TmCr2N4 [C2/m] by ML-HSE06 (remark: 4f levels left out) => estimated band gap Eg 0.0 eV
AsBeGeP [No. 62] by ML-HSE06+D3 => estimated band gap Eg 1.2 eV
K4SiGe3Te4 [P21] by ML-HSE06 => estimated band gap Eg 1.8 eV
Ca2K4OS3 [No. 8] by ML-HSE06 => estimated band gap Eg 3.6 eV